| Compound | Symmetry | Functional | Efficiency of an ideal solar cell 0.5 μm thick by direct absorption [%] |
|---|---|---|---|
| FeSeF$_7$ | P2$_1$/c, no. 14 | ML-r2SCAN+U shifted to the HSE06 gap | 0.0 |
| Lu$_2$Zn$_2$NiTi$_2$O$_{10}$ | P2$_1$/c, no. 14 | ML-r2SCAN+U shifted to the HSE06 gap | 0.0 |
| Cu$_3$OF$_5$ | Pmn2$_1$, no. 31 | ML-r2SCAN+U shifted to the HSE06 gap | 25.6 |
| CsNaPtCl6 | R3m | ML-r2SCAN+rVV10 shifted to the HSE06 gap | 1.1 |
| CoKS$_2$ | P6$_3$/mmc, no. 194 | ML-r2SCAN+rVV10 shifted to the HSE06 gap | 9.1 |
| Li$_3$Co$_4$O$_8$ | R$\bar{3}$m, no. 166 | ML-r2SCAN+U shifted to the HSE06 gap | 7.3 |
| La$_2$Be$_2$HfO$_7$ | P$\bar{4}$2$_1$m, no. 113 | ML-r2SCAN shifted to the HSE06 gap | 0.0 |
| Tl$_5$ScS$_4$ | C2/m, no. 12 | ML-r2SCAN+rVV10 shifted to the HSE06 gap | 10.3 |